Estimates from a network trained on simulations (not first-principles results):

crystal, space group, functional, root-mean-square Fermi velocity [×10⁵ m/s]
Mg4Zn2As, #125, ML-r2SCAN meta-GGA, 8.0